Surrogate-model predictions.

When La2NiPt4Sn3 [P-4m2] is calculated with ML-r²SCAN, the reflectivity at the dip is 40.3 %.
We ran ML-r²SCAN on Ba4Cu5Ag intermetallic [P1] (remark: probably metallic, and in good metals electrons carry most of the heat) and found that its minimum lattice thermal conductivity κ_min is 0.338 W/mK.
We ran ML-r²SCAN on Mg2(AsO4)Cl [Cc] and found that its C11 is 133 GPa.
We ran ML-r²SCAN on ScMgPt4Ge2 [Amm2] and found that its imaginary dielectric function ε2 (interband only) at 1 eV is 23.0.
We ran ML-r2SCAN+rVV10 on Sr4As3 (strontium arsenide) [Pbam] and found that its K/G is 1.60.
When CsAuZn intermetallic [Imm2] is calculated with ML-r²SCAN, the real part of the dielectric constant at a wavelength of 633 nm is -3.6.
When Li2Cr2SnS6 [C2/m] is calculated with ML-r²SCAN, the energy separation to the next valence band of the same spin is 0.013 eV.
We ran ML-r²SCAN on Cu2ZnGeTeS3 [Cm] and found that its energy offset between the first and second valence bands is 0.034 eV.
We ran ML-r2SCAN+rVV10 shifted to the HSE06 gap on Rb4SrCl6 [R-3c] and found that its long-wavelength index of refraction is 1.584.
We ran ML-r2SCAN+rVV10 on KRb2Ga3S6 (potassium rubidium gallium sulfide) [Cc] and found that its cV(298 K) is 0.450 kJ/(kg K).
When Ga2Co3Ni3B10W2 [Pmma] is calculated with ML-r²SCAN, the electrical resistivity times electron MFP is 22.8 ×10⁻¹⁶ Ω m².
When K3CoF6 (potassium cobalt fluoride) [P21/c] is calculated with ML-r2SCAN shifted to the HSE06 gap, the long-wavelength index of refraction is 1.458.
When NiNb2O6 [Pbcn] is calculated with ML-r²SCAN, the Fröhlich coupling constant α for holes is 3.3.
We ran ML-r²SCAN on InCu2Zn [I-4m2] and found that its C11 is 140 GPa.
When C8H16PtMnO12Se8 [I-4] is calculated with ML-r2SCAN+rVV10 shifted to the HSE06 gap, the index of refraction at 589 nm is 2.15.
When CuLuRh2Sn2 [P63/mmc] is calculated with ML-GGA-PBEsol, the volumetric mass density is 10.8 g/cm³.
When CaBi2SiO6 [R3] is calculated with ML-r²SCAN, the total intensity of the IR-active modes is 10148 km/mol.
When K4Ba2Y2Se6IBr [Pm] (at T = 300 K) is calculated with ML-r²SCAN, the median group speed of heat-conducting phonon modes is 1.68 km s⁻¹.
When BaGe7As12 [R-3] is calculated with ML-r²SCAN, the vibrational Helmholtz free energy at 600 K is -171 meV atom⁻¹.
We ran ML-r²SCAN on Sr2MgIr4Ag3 [C2/m] and found that its wavelength of the reflectance dip is 534 nm.
When Y2Cu4InAl3 intermetallic [P-4m2] is calculated with ML-r²SCAN, the R at λ = 650 nm is 63.6 %.
We ran ML-r²SCAN on SmNi4In intermetallic [F-43m] and found that its g(EF) is 0.681 per eV per atom.
We ran ML-r2SCAN+U shifted to the HSE06 gap on MnNi3O5 (manganese nickel oxide) [Cmcm] and found that its real part of the refractive index for E ∥ c at 589 nm is 2.76.
When SrTiN2 (strontium titanium nitride) [P21/c] is calculated with ML-r2SCAN shifted to the HSE06 gap, the estimated offset of the absorption onset above the band gap is 0.085 eV.